Calculated results with some random noise added

Calculations on N hopping between interstitial positions in Ni with approximate r2SCAN yield a 3D migration barrier of 1.33 eV. With approximate HSE06, we obtain for Cl migration by the vacancy mechanism in HfSiO4 (I41/amd) (zircon-type, on O's site, paired with a vacancy of O, charge +1) (remark: At the highest saddle the closed shell isn't the lowest electronic state) a 3D migration barrier of 4.5 eV. Calculations on Ga migration by the vacancy mechanism in ZrO2 (P21/c) (monoclinic, on Zr's site, paired with a vacancy of Zr, charge -5) with approximate HSE06 (remark: The guest and the vacancy have formal charges of one sign, so they may repel, and be kept together only by the definition) yield a migration energy (E_m) parallel to [0 1 0] of 2.61 eV. With approximate HSE06, we obtain for O-vacancy-assisted migration of O-site Cl in β-Ga2O3 (No. 12) (+1 charge state) a migration energy (E_m) parallel to [0 1 0] of 4.25 eV. With approximate r2SCAN, we obtain for Na hopping between interstitial positions in TeZn (+1 charge state) a 3D migration barrier of 0.83 eV. Calculations on N hopping between interstitial positions in Al with approximate r2SCAN yield a 3D migration barrier of 1.21 eV. Calculations on vanadium hopping between interstitial positions in corundum Al2O3 (No. 167) (+2 charge state, unpaired electrons: 3) with approximate r2SCAN yield a migration energy (E_m) parallel to [0 0 1] of 3.14 eV. With approximate r2SCAN, we obtain for As hopping between interstitial positions in bulk 2H-Se2W (No. 194) (neutral, unpaired electrons: 1) a ΔE_m for migration in the (0 0 1) plane of 0.33 eV. With approximate r2SCAN, we obtain for Zr hopping between interstitial positions in GaP (neutral, unpaired electrons: 2) a 3D migration barrier of 1.31 eV. Calculations on Ca hopping between interstitial positions in 3C-CSi (No. 216) (+2 charge state) with approximate HSE06 yield a 3D migration barrier of 1.58 eV. With approximate r2SCAN, we obtain for N hopping between interstitial positions in diamond-cubic C (No. 227) (neutral, unpaired electrons: 1) a 3D migration barrier of 2.12 eV. With approximate HSE06, we obtain for Sn migration by the vacancy mechanism in TiO2 (P42/mnm) (rutile, on Ti's site, paired with a vacancy of Ti, charge -4) a migration energy (E_m) parallel to [0 0 1] of 2.31 eV. With approximate r2SCAN, we obtain for Zr migration by the vacancy mechanism in InP (F-43m) (zinc-blende, on In's site, paired with a vacancy of In, charge -2) a 3D migration barrier of 1.37 eV. With approximate HSE06, we obtain for Cd-vacancy-assisted migration of Cd-site Ti in CdTe (neutral) a 3D migration barrier of 1.23 eV. With approximate r2SCAN, we obtain for Sb hopping between interstitial positions in ordered crystalline GaInO4Zn (No. 10) (+5 charge state) (remark: In r2SCAN a form with the displaced host atom further from the guest, or the host further rearranged, lies up to 0.8 eV below the lowest compact form; The lowest form's or the saddle's largest moves, in the smaller cell and then in HSE06, add up to over 0.8 Å, so HSE06's value is less sure) a migration energy (E_m) parallel to [0 1 0] of 2.11 eV. With approximate HSE06, we obtain for Br migration by the interstitial mechanism in YF3 (Pnma) (orthorhombic, charge -1) a ΔE_m for migration in the (1 0 0) plane of 1.06 eV. With approximate HSE06, we obtain for Ca-vacancy-assisted migration of Ca-site Sc in fluorite-type CaF2 (No. 225) (-1 charge state) a 3D migration barrier of 2.28 eV. Calculations on Ge hopping between interstitial positions in zinc blende AsB (No. 216) (neutral) with approximate HSE06 yield a 3D migration barrier of 2.05 eV. Calculations on In migration by the interstitial mechanism in Y3Al5O12 (Ia-3d) (garnet, charge +3) with approximate HSE06 yield a 3D migration barrier of 1.3 eV. With approximate r2SCAN, we obtain for Au hopping between interstitial positions in hexagonal BN (No. 194) (-1 charge state) a ΔE_m for migration in the (0 0 1) plane of 0.13 eV. With approximate r2SCAN, we obtain for Ag hopping between interstitial positions in GaSb (+1 charge state) a 3D migration barrier of 0.17 eV. With approximate HSE06, we obtain for F hopping between interstitial positions in AsGa (-1 charge state) a 3D migration barrier of 1.21 eV. With approximate r2SCAN, we obtain for Cu hopping between interstitial positions in tetragonal OSn (No. 129) (+1 charge state) a ΔE_m for migration in the (0 0 1) plane of 0.69 eV.